{"formula": "(111)-oriented Ba13MnGeAu4 surface", "sg": "Fm-3m, cubic", "xc": "ML-r2SCAN meta-GGA", "tensile surface stress averaged over directions [N/m]": 0.17}